| Formula | Space group | System | Method | Remark | Result |
|---|---|---|---|---|---|
| amorphous Ba2In2O5 on GaN | - | - | ML-r2SCAN with hybrid band edges | a learned potential made the glass; this method failed a lab check | conduction band discontinuity (Ba2In2O5 relative to GaN) -0.13 eV |
| Li2AgSiO4 | I-42m | Fe on Li's site | ML-HSE06 | further charges may be stable | (0/1-) CTL above the VBM 2.37 eV |
| amorphous Si0.42Al0.23Zr0.23Sr0.12OxNy (N/(N+O) = 0.15) | - | - | ML-r2SCAN | a learned potential made the glass | static dielectric constant 10.1 |
| corundum-type Mg4Nb2O9 | - | W-for-Nb substitution (W_Nb) | ML-r2SCAN with HSE06 band edges | further charges may be stable | (0/1-) CTL above the VBM 4.54 eV |
| Hf4Ta3 | P6/mmm | (10-12) surface | ML-r2SCAN | - | surface energy σ 2.13 J m-2 |
| B3Co6Fe69P22 glass | - | - | ML-r2SCAN | a learned potential made the glass | formation energy -0.13 eV atom⁻¹ |
| PaPuMoO6 | No. 163 | - | ML-r2SCAN+U | - | modulus of elasticity in shear 61 GPa |
| amorphous Si0.51Ta0.27Al0.14Y0.08OxNy (N/(N+O) = 0.17) | - | - | an ML model of a learned potential | - | dens. 4.23 g cm⁻³ |
| KSmZnTe3 | Cmcm | (011) surface, from the bulk band edges | ML-r2SCAN+rVV10 | 4f levels left out | VBM depth below vacuum 5.25 eV |
| Y9Mg3Si16Sn8 | P3121 | - | ML-r2SCAN | - | estimated energy band gap 0.00 eV |
| interface between Hf3Al and a-ZrO2, interfacial oxygen 4.5 nm⁻² | - | - | ML-r2SCAN | a learned potential made the glass; this method failed a lab check | Φm,eff 3.61 eV |
| (0001) Ca2ZnMgGaAs3 surface | No. 156 | - | ML-r2SCAN+rVV10 | - | surface energy σ 0.83 J m-2 |